These calculated values have been blurred a little, so none is exact

## monoclinic HfO2 in P21/c, N-on-O substitution with a single Nb atom replacing Hf as its nearest neighbour
approximate HSE06 results
charge-conserving binding energy for N_O(-1) + Nb_Hf(-1) → N_O–Nb_Hf(-2): -0.32 eV